Q: What does ML-DFT-r2SCAN give for melt-quenched amorphous Si29B7C36N28 (density 2.743 g/cm³) (remark: a learned potential made the glass)?
A: The static dielectric constant ε0 is 10.4.

Task: estimate the ML-DFT-r2SCAN result for K3AgO2 [P21/c].
Answer: me* 0.85 m₀

Task: estimate the ML-DFT-r2SCAN result for melt-quenched amorphous 40.8Al2O3·47.9SiO2·11.3MgO (remark: a learned potential made the glass).
Answer: predicted electronic gap counting tail states 4.33 eV

Q: What does ML-r2SCAN+rVV10 with HSE06 band edges give for the cubic BaF2(110)/β-SiB3(010) heterointerface?
A: The band offset VBM(film) − VBM(substrate) is -4.77 eV.

Q: What does ML-DFT-HSE06 give for Ca2Mo3S4 [P-1]?
A: The predicted band gap Eg is 1.55 eV.

Q: What does ML-DFT-HSE06 give for NaMgCu2F4 [I-42m, tetragonal]?
A: The ΔEf is -2.18 eV/atom.

Task: estimate the ML-DFT-r2SCAN result for Ta8Nb4In3Ga3Se6 [R3m].
Answer: ΔEf -0.47 eV/atom

Q: What does ML-r2SCAN+rVV10 give for monoclinic As2S3(010) grown on fcc Cu(100), coincidence cell 4 (remark: this method failed a lab check)?
A: The work of separation is 1.33 J m-2.